All values below are estimates from a machine-learned model of what the named method would give, not calculations or measurements. Some random noise has been added.

Question: For a defect pair in silicon with an interstitial W atom next to Ta on the Si sublattice, what is the binding energy (drop in energy from two distant neutral defects to one neutral pair) in estimated HSE06? Answer: about 1.54 eV.
The estimated HSE06 number for the binding energy of one Mn atom in place of a host In atom adjacent to F occupying one O site in bixbyite In2O3 (remark: all defects neutral) is 0.4 eV.
The estimated HSE06 prediction for the neutral-pair binding energy (positive when the pair is more stable than its separate neutral parts) of the H interstitial as a nearest neighbour of Au occupying one Ge site in quartz-type GeO2 is 3.7 eV.
The value we adopt for the estimated r2SCAN segregation energy (negative when the best interface site is more stable than a site inside the semiconductor) of one P atom in place of a host Si atom in the interfacial region of ZrGe2/SiGe(001) (remark: an idealized interface) is -0.59 eV.
